| Formula | Functional | Mass density (ρ) [g/cm^3] |
|---|---|---|
| amorphous Sb24Si18S58 | an ML model of a learned potential | 2.89 |
| a-Se-Ge-Sb-Te (23 at.% Ge, 21 at.% Sb and 11 at.% Te, balance Se) | an ML model of a learned potential | 4.99 |
| amorphous Se20Al6S74 | an ML model of a learned potential | 2.42 |
| amorphous Si44Y31Sc25 oxide | an ML model of a learned potential | 3.64 |